Surrogate-model predictions

## tetragonal ZrSiS(001)/hexagonal Pt2B(0001)
estimated r2SCAN+rVV10 results
work of separation: 1.65 J/m²

## V(110) on Sr-ended SrHfO3(010) (orthorhombic perovskite structure)
estimated r2SCAN+rVV10 results
remark: this method failed a lab check: a work of adhesion's change between two substrates
work of separation: 1.47 J/m²

## P-3m1 NiTe2(0001) on Fd-3m HfMo2(111)
estimated r2SCAN+rVV10 results
work of separation: 3.11 J/m²

## trigonal Ta2C(10-10)/tetragonal NbP(101)
estimated r2SCAN+rVV10 results
work of separation: 4.81 J/m²

## P21/m MoTe2(001) on P63/mmc Mg(0001)
estimated r2SCAN+rVV10 results
work of separation: 0.68 J/m²

## Tl(0001) on VSi-ended V3Si(001) (A15 structure)
estimated r2SCAN+rVV10 results
remark: this method has passed no lab check, and failed one on pairs that react
work of separation: 1.89 J/m²

## hexagonal GaN(11-20)/hexagonal Al5C3N(0001)
estimated r2SCAN+rVV10 results
work of separation: 1.33 J/m²

## tetragonal NbP(103)/Cu3Au-type VIr3(110)
estimated r2SCAN+rVV10 results
work of separation: 4.11 J/m²